Approximate values from a learned model for real and hypothetical materials

Crystal & Theory & Predicted first layer's gap [eV] \\
\hline
Cd0.4375Mg0.5625S0.4375Se0.5625/InP heterostructure, pseudomorphic on InAs(001) & ML-HSE06 + SOC & 2.45 \\
InAs/In0.6875Al0.3125As0.75Sb0.25 heterostructure, pseudomorphic on GaSb(110) & ML-HSE06 + SOC & 0.251 \\
In0.4375Ga0.5625P/Al0.5Ga0.5As heterostructure, pseudomorphic on GaSb(001) & ML-HSE06 + SOC & 0.60 \\
GaSb/In0.25Al0.125Ga0.625N on Al0.875Ga0.125N(0001) & ML-HSE06 + SOC & 0.377 \\
In0.9375Ga0.0625As0.5P0.5/InP0.6875As0.3125 heterostructure, pseudomorphic on AlP0.4375Sb0.5625(001) & ML-HSE06 + SOC & 0.85 \\
Hg0.375Zn0.625S0.625Se0.375/Mg0.3125Zn0.6875Se heterostructure, pseudomorphic on Si(110) & ML-HSE06 + SOC & 1.38 \\
GaAs0.125Sb0.875/In0.8125Ga0.1875P on InP(001) & ML-HSE06 + SOC & 0.64 \\
Al0.0625Ga0.9375P/Ge heterostructure, pseudomorphic on AlP(110) & ML-HSE06 + SOC & 2.20 \\